Machine-learning estimates, not calculations

Bi2Te2Se(0001) (R-3m)/Sr2GeSe4(100) (Ama2)
functional: estimated r²SCAN+rVV10
work of separation: 0.29 J/m²

NdTe(100) (Fm-3m)/MgPd(110) (Pm-3m)
functional: estimated r²SCAN+rVV10
work of separation: 1.32 J/m²

Pbcn W2C(010) on P4/mmm CuAu(101)
functional: estimated r²SCAN+rVV10
work of separation: 3.59 J/m²

YF3(010) (Pnma)/SrHBr(001) (P4/nmm)
functional: estimated r²SCAN+rVV10
work of separation: 0.32 J/m²